# Neural-network predictions for real and hypothetical materials

compound & space group & system & functional & remark & result \\
\hline
ordered Zr$_{0.25}$Ti$_{0.75}$Re & Im-3m & - & ML-r²SCAN & - & predicted band gap E$_{g}$ 0.0 eV \\
Zr$_{11}$Mn$_{17}$Sn$_{2}$Te$_{4}$C$_{8}$ & P2$_{1}$/m & - & ML-r²SCAN & - & B$_{0}$ 97 GPa \\
Rb$_{4}$Mg$_{2}$S$_{5}$ & P1 & - & ML-r²SCAN+rVV10 & - & enthalpy of formation -1.4 eV atom⁻¹ \\
MgCoO$_{2}$ & P2$_{1}$/m & (101) surface plane & ML-r²SCAN+U+rVV10 & - & VBM depth below vacuum 4.5 eV \\
TiIr on a CdZnTe$_{2}$ (001) substrate & - & - & ML-r²SCAN with HSE06 band edges & this method failed a lab check & n-SBH 0.7 eV \\
amorphous As19Si6Te75 & - & - & an ML model of a learned potential & - & mass per unit volume 5.4 g/cm3 \\
ZrNi$_{3}$Ga$_{2}$ & P6$_{3}$/mmc & (0001) surface plane & ML-r²SCAN & - & surface energy γ 1.8 J m-2 \\
Al with Ta in solid solution (850 K) & - & - & ML-r²SCAN & - & GB segregation free energy -0.3 eV \\
Fe(TeO3)F & P21/c & (001) surface, from the bulk band edges & ML-HSE06 & - & VBM depth below vacuum 7.3 eV \\
MgMnI$_{4}$ & C2/m & - & ML-r²SCAN+rVV10 & - & average electron effective mass 1.0 m_0 \\
a-Al-Si-Ba-Sr-O-N (cation ratio Al:Si:Ba:Sr = 42:28:27:3, N/(N+O) = 0.12) & - & - & ML-r²SCAN+rVV10 & a learned potential made the glass & density (d) 3.7 g/cm3 \\
FeGa & P4/mmm & (100) surface plane & ML-r²SCAN & - & WF 4.2 eV \\
BaNdInO4 & P21/c & (100) surface, from the bulk band edges & ML-r²SCAN+rVV10 & 4f levels left out & VBM depth below vacuum 5.0 eV \\
Ti$_{3}$Au & Pm-3m & (111) surface plane & an ML model of the study of adsorption in HSE06 (starting from r²SCAN's structures) & - & CO adsorption energy (HSE06) -3.3 eV \\
tetragonal TaO$_{2}$ (100) deposited on rhombohedral AlF$_{3}$ (10-14) & - & - & ML-r²SCAN+rVV10 with HSE06 band edges & this method failed a lab check & n-SBH 3.4 eV \\
Zr$_{5}$ZnSb$_{2}$ & I4/mcm & - & ML-HSE06 & - & predicted band gap E$_{g}$ 0.0 eV \\